Machine-learning estimates, not calculations

{"formula": "4H-silicon carbide", "case": "F-for-Si substitution neighboring a Ti-for-Si substitution (F_Si–Ti_Si)", "xc": "estimated HSE", "binding energy of the complex (positive means attraction) for F_Si (q = +1) + Ti_Si (q = 0) → (F_Si–Ti_Si) (q = +1) [eV]": 0.7}
{"formula": "cubic yttrium oxide", "sg": "Ia-3, cubic", "case": "Mg-for-Y substitution neighboring a Nb-for-Y substitution (Mg_Y–Nb_Y)", "xc": "ML-predicted HSE", "binding energy of the complex (positive means attraction) for Mg_Y (q = -1) + Nb_Y (q = 0) → (Mg_Y–Nb_Y) (q = -1) [eV]": 0.14}